formula & space group & case & functional & remark & result \\
\hline
melt-quenched amorphous Ge-Te-Zn-O (cation ratio Ge:Te:Zn = 70:18:12) & - & - & ML-r²SCAN+rVV10 & a learned potential made the glass & Young's modulus 50.3 GPa \\
CaIr$_2$P$_2$ & P3$_2$21, #154 & manganese substitutional on phosphorus, in the growth limit that most favours this defect & ML-r²SCAN with HSE06 band edges & further charges may be stable & formation energy with Fermi level in mid gap 1.13 eV \\
La$_2$Fe$_2$O$_3$S$_2$ & I4/mmm, #139 & T/K = 300 & ML-DFT-r2SCAN & - & isotopically pure lattice thermal conductivity 3.7 W/(m K) \\
HoMnSi4Au45 & P-6m2 & - & ML-DFT-r2SCAN & - & plasma frequency 4.55 eV \\
Y2Co2Ga3 & C2/m & - & ML-DFT-r2SCAN & - & shear modulus 51 GPa \\
GaRu & R3m, #160 & - & ML-DFT-r2SCAN & - & resistivity at 300 K 19.9 μΩ cm \\
In$_4$CoGa$_3$ & Pmm2, #25 & - & ML-DFT-r2SCAN & - & plasma frequency 4.59 eV \\
Mg$_4$IrCu & R3, #146 & - & ML-DFT-r2SCAN & - & shear modulus 34.2 GPa \\
Y$_3$LuBi$_{12}$O$_{24}$ & P1, #1 & - & ML-DD-r²SCANH with spin-orbit coupling & - & predicted band gap 3.54 eV \\
Tc$_6$GeSi & P4/mmm, #123 & - & ML-DFT-r2SCAN & - & bulk modulus 288 GPa \\
YO$_2$ & Pnna, #52 & - & ML-DFT-r2SCAN & - & bulk modulus 145 GPa \\
TiRe–Ge(110) interface & - & - & ML-r²SCAN with HSE06 band edges & this method failed a lab check & electron barrier 0.49 eV \\
Rh(001) on LaOBr(001) (matlockite structure) & - & - & ML-r²SCAN+rVV10 & this method failed a lab check & work of separation 0.74 J/m² \\
Ir(100) contact to 1L SnS & - & - & ML-r²SCAN+rVV10 & - & unrelaxed work of separation 2.86 J/m² \\
(001) Nb$_2$Br surface & Pbcm, #57 & - & ML-DFT-r2SCAN & - & adsorption energy of H by r2SCAN -0.27 eV \\
Pt$_3$B$_2$ & R-3c, #167 & - & ML-DFT-r2SCAN & - & resistivity at 300 K 9.9 μΩ cm \\
MgMn$_2$ZnCoCuF$_{12}$ & Cm, #8 & - & ML-r²SCAN+U & - & bulk modulus 93 GPa \\
melt-quenched amorphous B$_{16.4}$Si$_{12.7}$Zr$_{11.9}$O$_{29.5}$N$_{29.5}$ & - & - & ML-r²SCAN with HSE06's shift & a learned potential made the glass; this method failed a lab check & predicted Tauc gap 3.71 eV \\
melt-quenched amorphous Hf-Ge-P-Lu-O (cation ratio Hf:Ge:P:Lu = 41:34:15:10) & - & - & ML-r²SCAN+rVV10 & a learned potential made the glass & density 6.27 g/cm³ \\
HgZn$_3$Si$_{12}$P$_3$ & P-31m, #162 & - & ML-r²SCAN+rVV10 & - & bulk modulus 60 GPa \\
MnAuSb$_2$ & Pm, #6 & - & ML-DFT-r2SCAN & - & predicted band gap 0.00 eV \\
film of HfO$_2$(11-1) (P2$_1$/c) on CaWO$_4$(001) (I4$_1$/a) & - & - & ML-r²SCAN+rVV10 with HSE06 band edges & - & valence offset (film less substrate) 1.07 eV \\
MgFe$_4$SiAg$_3$As$_3$ & R3, #146 & paired Fe-on-Si and Si-on-Fe antisites, charge: 0 & ML-DFT-r2SCAN & - & energy to exchange two nearby atoms 1.40 eV \\
Ag2CdSnS4 & Pc & (010) surface & an ML model of the study of adsorption in HSE06+D4 (starting from r²SCAN+rVV10's structures) & - & adsorption energy of O by HSE06+D4 2.43 eV \\
amorphous Co70Fe16Mo14 & - & - & ML-DFT-r2SCAN & a learned potential made the glass & formation energy 0.17 eV/atom \\
amorphous Si93La7 oxide & - & - & ML-DFT-r2SCAN & a learned potential made the glass & formation energy -2.98 eV/atom \\
Na$_4$Zr$_3$O$_8$ & P4$_1$32, #213 & - & ML-DFT-r2SCAN & - & mean electron mass 0.97 electron masses \\
BiP$_3$S$_6$ & P2$_1$/m, #11 & - & ML-r²SCAN+rVV10 & - & hole mass 1.15 m_e \\
Mg$_3$Se$_2$SF$_{18}$ & Cm, #8 & - & ML-DFT-r2SCAN & - & energy of formation -2.54 eV per atom \\
Cs$_3$Mn$_7$Tl$_3$Ag$_3$Cl$_{24}$ & C2, #5 & - & ML-r²SCAN+U & - & hole mass 7.5 m_e \\
amorphous Bi67Nb24La5As4 oxide & - & - & ML-DFT-r2SCAN & a learned potential made the glass & static dielectric constant 27.8 \\
Ni$_6$CuBa & I4$_1$22, #98 & - & ML-DFT-r2SCAN & - & bulk modulus 117 GPa \\